A fitted model's guesses (not first-principles results)

ML-r2SCAN+rVV10 run on bilayer (IO)2SO4 (remark: this method failed a lab check) finished: interfacial work of separation = 0.266 J/m²